# Surrogate-model predictions for known or invented materials

Calculations on orthorhombic MoO (001) (Pmma) with ML-r²SCAN yield a ΔE_HCOO* (r2SCAN) of -1.93 eV.

With ML-HSE06+SOC, we obtain for the MgS0.875Te0.125/zinc selenide interface, pseudomorphic on InP(001) (remark: this method failed a lab check) a VBO (MgS0.875Te0.125 − ZnSe) of -0.73 eV.

With ML-r2SCAN with HSE06 band edges, we obtain for substitutional N on the O site (NO) in titanite (CaTiSiO5) (C2/c) (in the growth that favours it most) (remark: further charges may be stable) a formation energy for EF in the middle of the band gap of 2.17 eV.

Calculations on tetragonal PbMg2O4 (P4122) with ML-HSE06 yield a predicted VBM–CBM gap of 3.05 eV.